Estimated by a model fitted to DFT

{"formula": "cubic yttrium(III) oxide", "case": "magnesium substituting for yttrium adjacent to zirconium substituting for yttrium", "xc": "ML-estimated HSE06", "binding energy of the complex (neutral pair from neutral constituents, energy cost of separating the pair) [eV]": 4.58}
{"formula": "B1 magnesium monoxide", "case": "iron substituting for magnesium adjacent to nickel substituting for magnesium", "xc": "surrogate HSE06", "binding energy of the complex ((Fe_Mg-Ni_Mg)[2+] from Fe_Mg[+] + Ni_Mg[+], energy cost of separating the pair) [eV]": -0.24}
{"formula": "diamond cubic Si", "sg": "Fd-3m", "case": "interstitial F next to interstitial Ni", "xc": "ML-estimated HSE06", "binding energy of the complex ((Fᵢ-Niᵢ)[+] from Fᵢ[+] + Niᵢ[0], energy cost of separating the pair) [eV]": 0.21}
{"formula": "sinoite (disilicon dinitride oxide)", "case": "calcium substituting for silicon adjacent to a chlorine interstitial", "xc": "ML-estimated HSE06", "binding energy of the complex ((Ca_Si-Clᵢ)[3-] from Ca_Si[2-] + Clᵢ[-], energy cost of separating the pair) [eV]": -0.29}
{"formula": "w-aluminium nitride", "case": "selenium substituting for nitrogen adjacent to titanium substituting for aluminum", "xc": "ML-estimated HSE06", "binding energy of the complex (neutral pair from neutral constituents, energy cost of separating the pair) [eV]": 1.77}
{"formula": "2H-WS2", "sg": "P63/mmc", "case": "Mo on W's site next to Re on W's site", "xc": "ML-HSE06", "binding energy of the complex (neutral pair from neutral constituents, energy cost of separating the pair) [eV]": -0.12}
{"formula": "diamond-cubic germanium", "case": "aluminum at a substitutional site adjacent to tellurium at a substitutional site", "xc": "ML-predicted HSE06", "binding energy of the complex (neutral pair from neutral constituents, energy cost of separating the pair) [eV]": 1.59}
{"formula": "ordered Hf₀.₅Zr₀.₅O₂", "sg": "Pc, monoclinic", "case": "boron substituting for hafnium adjacent to tungsten substituting for hafnium, an ordered alloy", "xc": "ML-estimated HSE06", "binding energy of the complex ((B_Hf-W_Hf)[0] from B_Hf[-] + W_Hf[+], energy cost of separating the pair) [eV]": 0.6}
{"formula": "wurtzite gallium mononitride", "sg": "P6₃mc, hexagonal", "case": "strontium substituting for gallium adjacent to a vacant nitrogen site", "xc": "surrogate HSE06", "binding energy of the complex (neutral pair from neutral constituents, energy cost of separating the pair) [eV]": 4.13}
{"formula": "C", "sg": "Fd-3m", "case": "Ga on C's site next to interstitial Be", "xc": "ML-estimated HSE06", "binding energy of the complex ((Ga_C-Beᵢ)[-] from Ga_C[-] + Beᵢ[0], energy cost of separating the pair) [eV]": 0.24}
{"formula": "cubic indium monophosphide", "sg": "F-43m, cubic", "case": "magnesium substituting for indium adjacent to an iron interstitial", "xc": "ML-estimated HSE06", "binding energy of the complex ((Mg_In-Feᵢ)[-] from Mg_In[-] + Feᵢ[0], energy cost of separating the pair) [eV]": 0.2}
{"formula": "α-quartz silicon(IV) oxide", "case": "lutetium substituting for silicon adjacent to phosphorus substituting for silicon", "xc": "ML-HSE06", "binding energy of the complex (n-type limit, EF = Ec, energy cost of separating the pair) [eV]": 0.37}